Estimated by a model fitted to DFT

When Ni (100) grown on WO$_3$ (001) is calculated with ML-estimated r²SCAN+rVV10 (remark: this method failed a lab check: work of separation), the work of separation is 1.2 J/m².